Output of a DFT surrogate for known or invented materials.

[ML-r2SCAN meta-GGA] Zn2SnON2 (P63mc), neutral N vacancy, N-rich: formation energy = 1.2 eV